Formula; Symmetry; Theory; ε2 at 5 eV excluding the intraband (Drude) term
ZrPdIn2; Cmcm; ML-r²SCAN; 10.0
YNi₂GeP; I4mm; ML-r²SCAN; 8.7
TiV10Co2Rh15; P-6m2; ML-r²SCAN; 9.8
La₈Ce₂Bi₇S₇; Pm; ML-r²SCAN; 7.80